Estimated by a model fitted to DFT

monoclinic hafnium(IV) oxide [P2_1/c], complex formed by a tungsten substitutional on hafnium and the chromium interstitial (W_{Hf}–Cr_{i}) | ML-HSE06 | association energy for W_{Hf}^0 + Cr_{i}^+ -> (W_{Hf}-Cr_{i})^+ (positive = bound): 0.59 eV
alpha-Al2O3 [R-3c], Ga on Al's site next to Li on Al's site | ML-HSE06 | association energy for Fermi level at the conduction band minimum (positive = bound): -1.17 eV